The ML-estimated elastic constant C12 of YbAsS4 has a value of 13 GPa.
Working with GaGeTe3? Remember its ML-estimated thermal conductivity is 1.36 W/m·K.
The ML-estimated volume modulus of BaZn5Se2S4 is usually quoted as 57 GPa.
The ML-estimated CTE of the terbium lutetium sulfide TbLuS3 (Pnma) equals 8.7 10⁻⁶ K⁻¹.